These calculated values have been blurred a little, so none is exact

[approximate r2SCAN] anatase TiO2 (I41/amd), migration of the F interstitial, singly positive (remark: At the highest saddle the closed shell isn't the lowest electronic state): migration barrier (within the (0 0 1) plane) = 2.73 eV
[approximate HSE06] β-Ga2O3, S–Zn defect pair (S_O–Zn_Ga): binding energy (positive if they attract) (S_O(0) + Zn_Ga(-1) → S_O–Zn_Ga(-1)) = 0.32 eV
[approximate HSE06] 4H-SiC, Al–Cl defect pair (Al_Si–Cl_C): transition level above valence band (+2/+1) = 1.93 eV
[approximate HSE06] rhombohedral LaAlO3 (R-3c), O vacancy: transition level below conduction band (+1/0) = 1.07 eV
[approximate HSE06] zinc blende Si0.5Ge0.5, vacancy–H defect pair (V_Si–H_i), an ordered alloy: binding energy (positive if they attract) (v_Si(-2) + H_i(-1) → v_Si–H_i(-3)) = 1.65 eV
[approximate HSE06] Hf1 O2 (Pca21), C–La defect pair (C_O–La_Hf) (remark: the host may rearrange around C_O–La_Hf(+5); C_O–La_Hf(+5) may not be converged; the host may rearrange around C_O(+6); C_O(+6) may not be converged): binding energy (positive if they attract) (C_O(+6) + La_Hf(-1) → C_O–La_Hf(+5)) = 1.28 eV
[approximate r2SCAN] hexagonal BN (P63/mmc), migration of the Au interstitial, singly positive: migration barrier (within the (0 0 1) plane) = 0.16 eV
[approximate HSE06] HfZrO4 (Pc), C on O's site next to Y on Zr's site, an ordered alloy: binding energy (positive if they attract) (C_O(0) + Y_Zr(-1) → C_O–Y_Zr(-1)) = 0.23 eV
[approximate HSE06] cubic InP (F-43m), Sn–vacancy defect pair (Sn_In–V_P): binding energy (positive if they attract) (Fermi level at the valence band's top) = -0.32 eV
[approximate HSE06] α-Al2O3, Ge–Zr defect pair (Ge_Al–Zr_Al): binding energy (positive if they attract) (Fermi level at mid-gap) = -0.54 eV
[approximate HSE06] sinoite (Si2N2O), B–vacancy defect pair (B_Si–V_N) (remark: B_Si–v_N can rearrange into a lower defect; v_N can rearrange into a lower defect): binding energy (positive if they attract) (B_Si(-1) + v_N(-1) → B_Si–v_N(-2)) = -0.91 eV
[approximate HSE06] alpha-GaN, S–vacancy defect pair (S_N–V_Ga) (remark: S_N–v_Ga can rearrange into a lower defect): binding energy (positive if they attract) (S_N(+1) + v_Ga(-1) → S_N–v_Ga(0)) = 2.34 eV
[approximate HSE06] Ga1 In1 O4 Zn1 (P2/m), Ga–O defect pair (Ga_Zn–O_i), an ordered alloy: transition level above valence band (+1/-1) = 2.38 eV
[approximate r2SCAN] zinc blende BAs (F-43m), migration of the vanadium interstitial, singly positive, unpaired electrons: 2: migration barrier (in all three dimensions) = 2.35 eV
[approximate r2SCAN] GaP (F-43m), Al migration by the interstitial mechanism, zinc-blende, charge +1: migration barrier (in all three dimensions) = 1.65 eV
[approximate HSE06] Hf1 O4 Si1 (I41/amd), Al–P defect pair (Al_Si–P_Si) (remark: Al_Si–P_Si(-2) has rearranged away from the named sites): transition level above valence band (0/-2) = 6.25 eV